Machine-learning estimates, not calculations

Calculations on ZnCO$_{3}$(10-14) with a TeO$_{2}$(100) overlayer with estimated r2SCAN+rVV10 yield a W$_{sep}$ of 0.5 J/m2.
Calculations on Cmcm ZrSi(001) on P63/mmc Ti(0001) with estimated r2SCAN+rVV10 yield a W$_{sep}$ of 3.8 J/m2.
With estimated r2SCAN+rVV10, we obtain for Nd(0001) with a TiH$_{2}$(101) overlayer a W$_{sep}$ of 1.9 J/m2.
With estimated r2SCAN+rVV10, we obtain for PbSe(100) with a MoP(10-11) overlayer (remark: this method failed a lab check: work of separation) a W$_{sep}$ of 1.7 J/m2.
With estimated r2SCAN+rVV10, we obtain for hexagonal CdS(11-20) with a SrCuAs(0001) overlayer a W$_{sep}$ of 1.4 J/m2.
With estimated r2SCAN+rVV10, we obtain for Ba$_{2}$ZnBi$_{2}$(011) with a Zr$_{2}$Se(100) overlayer (remark: this method failed a lab check: work of separation) a W$_{sep}$ of 1.1 J/m2.
Calculations on PbTe(100) with a TaON(11-1) overlayer with estimated r2SCAN+rVV10 yield a W$_{sep}$ of 0.6 J/m2.
With estimated r2SCAN+rVV10, we obtain for MgTi$_{2}$O$_{5}$(110) with a CaWO$_{4}$(001) overlayer a W$_{sep}$ of 0.9 J/m2.
With estimated r2SCAN+rVV10, we obtain for Ho(0001) with a TbMg(111) overlayer a W$_{sep}$ of 2 J/m2.
With estimated r2SCAN+rVV10, we obtain for P63/mmc TiSe(10-10) on P43212 Y2Ge2O7(001) (remark: this method failed a lab check: work of separation) a W$_{sep}$ of 1.1 J/m2.
With estimated r2SCAN+rVV10, we obtain for CaMg$_{2}$Sb$_{2}$(0001) with a Ba$_{2}$ZnN$_{2}$(101) overlayer a W$_{sep}$ of 1 J/m2.
Calculations on SrNb$_{4}$O$_{6}$(001) with a PaAs(100) overlayer with estimated r2SCAN+rVV10 yield a W$_{sep}$ of 2.2 J/m2.
With estimated r2SCAN+rVV10, we obtain for TlF(001) with a FeRh(100) overlayer (remark: this method failed a lab check: work of separation) a W$_{sep}$ of 1.3 J/m2.
Calculations on SrAgP(10-10) with a FeCo(110) overlayer with estimated r2SCAN+rVV10 (remark: this method failed a lab check: work of separation) yield a W$_{sep}$ of 1.7 J/m2.
Calculations on WS$_{2}$(0001) with a cubic ZnS(100) overlayer with estimated r2SCAN+rVV10 yield a W$_{sep}$ of 0.3 J/m2.
With estimated r2SCAN+rVV10, we obtain for P4/nmm HfSiS(001) on P6/mmm YGa2(11-20) a W$_{sep}$ of 0.7 J/m2.